Machine-learning estimates, not calculations

[ML-estimated r2SCAN+rVV10] TiTe₂(0001) on Ta₅Si₃(211): work of separation per unit area = 1.4 J m-2
[ML-estimated r2SCAN+rVV10] Fm-3m SrF2(111) on Fm-3m MgO(100): work of separation per unit area = 0.44 J m-2
[ML-estimated r2SCAN+rVV10] SrTl(111) on LaRhO₃(110) (remark: this method failed a lab check: work of separation): work of separation per unit area = 2.56 J m-2
[ML-estimated r2SCAN+rVV10] ScB₁₂(111) on Ba₂PdF₆(100) (remark: this method failed a lab check: work of separation): work of separation per unit area = 1.5 J m-2
[ML-estimated r2SCAN+rVV10] Nb₃Ge(111) on Bi₂GeTe₄(0001) (remark: this method failed a lab check: work of separation): work of separation per unit area = 2.18 J m-2
[ML-estimated r2SCAN+rVV10] P-62m Pt2Ge(10-10) on R-3m BaNiF6(10-10) (remark: this method failed a lab check: work of separation): work of separation per unit area = 1.1 J m-2
[ML-estimated r2SCAN+rVV10] Er(101̄1) on SrSn(001): work of separation per unit area = 1.6 J m-2
[ML-estimated r2SCAN+rVV10] NiAl(110) on O-ended PdCoO2(0001) (delafossite structure) (remark: this method has passed no lab check, and failed one on pairs that react): interface separation energy = 3.74 J m-2
[ML-estimated r2SCAN+rVV10] Nb(110) on CaO(001) (rock salt structure) (remark: this method failed a lab check: a work of adhesion's change between two substrates): interface separation energy = 1.13 J m-2
[ML-estimated r2SCAN+rVV10] Mg₂SiO₄(100) on SrGa₄O₇(100): work of separation per unit area = 1.84 J m-2
[ML-estimated r2SCAN+rVV10] Pa(110) on Cu₂CdSnS₄(001) (remark: this method failed a lab check: work of separation): work of separation per unit area = 3.24 J m-2
[ML-estimated r2SCAN+rVV10] Ti₂AlC(0001) on BeO(0001)A (remark: this method failed a lab check: work of separation): work of separation per unit area = 3.14 J m-2
[ML-estimated r2SCAN+rVV10] P63/mmc LiO(0001) on Cmc21 Si2N2O(100): work of separation per unit area = 1.08 J m-2
[ML-estimated r2SCAN+rVV10] Ti₂O(101̄0) on Pt(110): work of separation per unit area = 6.6 J m-2
[ML-estimated r2SCAN+rVV10] R-3m YOF(0001) on P2/c LuTaO4(010): work of separation per unit area = 1.15 J m-2
[ML-estimated r2SCAN+rVV10] HfN(100) on Sb₂S₃(100) (remark: this method failed a lab check: work of separation): work of separation per unit area = 1.47 J m-2